Ti$_{2}$Pd$_{3}$ on top of AlGaN$_{2}$(0001) by ML-r2SCAN with HSE06 band edges (remark: this method failed a lab check) -> n-type SBH 1.29 eV
PtGe(001) deposited on NbB$_{2}$(10-11) by ML-r2SCAN+rVV10 (remark: this method failed a lab check) -> work of separation 2.13 J m⁻²
Ta(110) in contact with β-gallia-type Ga$_{2}$O$_{3}$(100) by ML-r2SCAN+rVV10 with HSE06 band edges -> n-type SBH 0.18 eV
SrCr$_{3}$NiCoO$_{8}$ in Pm by ML-r2SCAN+U -> average electron effective mass 11.0 m_e